At the ML-HSE06 with spin–orbit coupling level, In0.5625Ga0.4375As0.125P0.875/In0.5Ga0.5P on GaAs(001) (remark: this method failed a lab check) shows an electron barrier from the first layer into the second of 0.1 eV.
According to ML-HSE06 with spin–orbit coupling, In0.3125Ga0.6875As0.1875P0.8125/In0.0625Al0.9375As on Al0.5625Ga0.4375Sb(001) (remark: this method failed a lab check) has an electron barrier from the first layer into the second of 0.4 eV.
According to ML-HSE06 with spin–orbit coupling, GaAs0.75Sb0.25/Al0.25Ga0.75As on Ge(110) (remark: this method failed a lab check) has an electron barrier from the first layer into the second of 0.1 eV.
At the ML-HSE06 with spin–orbit coupling level, In0.4375Ga0.5625As/AlAs0.125P0.875 on InP(001) (remark: this method failed a lab check) shows an electron barrier from the first layer into the second of 0.3 eV.
At the ML-HSE06 with spin–orbit coupling level, a ZnSe0.625Te0.375/In0.3125Al0.6875As0.9375P0.0625 heterostructure, strained to GaAs (001) (remark: this method failed a lab check) shows an electron barrier from the first layer into the second of 0.0 eV.
At the ML-HSE06 with spin–orbit coupling level, an In0.6875Ga0.3125As0.5625Sb0.4375/InP0.5Sb0.5 heterostructure, strained to GaSb (001) (remark: this method failed a lab check) shows an electron barrier from the first layer into the second of 0.2 eV.
According to ML-HSE06 with spin–orbit coupling, a GaAs0.25Sb0.75/Zn0.375Mg0.625S0.4375Se0.5625 heterostructure, strained to GaAs (001) (remark: this method failed a lab check) has an electron barrier from the first layer into the second of 0.1 eV.
At the ML-HSE06 with spin–orbit coupling level, an In0.375Ga0.625As/Hg0.4375Cd0.5625S0.6875Te0.3125 heterostructure, strained to InP (001) (remark: this method failed a lab check) shows an electron barrier from the first layer into the second of -0.3 eV.
According to ML-HSE06 with spin–orbit coupling, an In0.4375Ga0.5625As0.1875P0.8125/In0.0625Al0.9375P heterostructure, strained to GaAs (001) (remark: this method failed a lab check) has an electron barrier from the first layer into the second of -0.3 eV.
At the ML-HSE06 with spin–orbit coupling level, In0.625Al0.375P/In0.1875Al0.8125As on GaAs(001) (remark: this method failed a lab check) shows an electron barrier from the first layer into the second of -0.1 eV.
At the ML-HSE06 with spin–orbit coupling level, Zn0.5Cd0.5Se/In0.6875Ga0.3125P on Zn0.52Cd0.48Se(110) (remark: this method failed a lab check) shows an electron barrier from the first layer into the second of 0.0 eV.
At the ML-HSE06 with spin–orbit coupling level, a MgS0.4375Te0.5625/InAs heterostructure, strained to Al0.5625Ga0.4375Sb (001) (remark: this method failed a lab check) shows an electron barrier from the first layer into the second of -1.6 eV.
According to ML-HSE06 with spin–orbit coupling, a Si0.28125Ge0.71875/Ga0.125Al0.875P0.8125Sb0.1875 heterostructure, strained to Si0.25Ge0.75 (001) (remark: this method failed a lab check) has an electron barrier from the first layer into the second of -0.3 eV.
At the ML-HSE06 with spin–orbit coupling level, an In0.5Ga0.5Sb/In0.9375Al0.0625As0.5Sb0.5 heterostructure, strained to GaSb (001) (remark: this method failed a lab check) shows an electron barrier from the first layer into the second of -0.4 eV.
According to ML-HSE06 with spin–orbit coupling, a CdS/Zn0.5625Cd0.4375Se heterostructure, strained to InP (110) (remark: this method failed a lab check) has an electron barrier from the first layer into the second of 0.2 eV.
According to ML-HSE06 with spin–orbit coupling, a GaAs/In0.125Al0.125Ga0.75P heterostructure, strained to GaP (110) (remark: this method failed a lab check) has an electron barrier from the first layer into the second of 0.1 eV.